Estimated by a model fitted to DFT

- P63/mmc ZrNi3(10-11) on Pm-3m YbHg(100): ML-estimated r2SCAN+rVV10 work of separation 3.09 J/m²
- orthorhombic PdSe2 (001)/tetragonal AgGaS2 (101) interface: ML-estimated r2SCAN+rVV10 work of separation 0.4 J/m²
- cubic Cr3Si (100)/orthorhombic Ga (001) interface: ML-estimated r2SCAN+rVV10 work of separation 3.14 J/m²
- cubic Ac (111)/cubic CoAl (110) interface: ML-estimated r2SCAN+rVV10 work of separation 2.66 J/m²
- orthorhombic YGe3 (010)/cubic Co2MnSi (211) interface: ML-estimated r2SCAN+rVV10 work of separation 3.27 J/m²
- cubic Rh (111)/orthorhombic Pd3B (001) interface: ML-estimated r2SCAN+rVV10 work of separation 3.75 J/m²
- tetragonal Y2BiO2 (103)/rhombohedral RbLaS2 (0001) interface: ML-estimated r2SCAN+rVV10 (remark: this method failed a lab check: work of separation) work of separation 0.2 J/m²
- tetragonal Zr3Te (100)/cubic BaNbO3 (100) interface: ML-estimated r2SCAN+rVV10 work of separation 2.54 J/m²